Surrogate-model predictions

| compound | space group | case | functional | remark | result |
|---|---|---|---|---|---|
| HfO2 (hafnium oxide) | Pca2_1 | Y(Hf)-Cr(i) | estimated DFT-HSE06 | - | complex binding energy for Y(Hf)⁻ + Cr(i)³⁺ → (Y(Hf)–Cr(i))²⁺ (> 0 is attractive) 0.74 eV |
| 4H-SiC | P6_3mc | F(C)-S(C) | ML-predicted DFT-HSE06 | shallow levels aren't counted | transition level ε(3+/2+) measured from the VBM 1.85 eV |
| monoclinic ZrO2 | P21/c | vacancy of O next to interstitial Ni | ML-predicted DFT-HSE06 | shallow levels aren't counted | transition level ε(2+/+) measured from the VBM 3.76 eV |
| diamond cubic Si | Fd-3m | P(Si)-Mn(i) | surrogate DFT-HSE06 | shallow levels aren't counted | transition level ε(+/0) measured from the VBM 0.87 eV |